Surrogate-model predictions (not first-principles results):

According to ML-r2SCAN+U, CrVO4 (C2/m) (remark: without LO-TO splitting) has a highest zone-center phonon frequency of 965 cm⁻¹.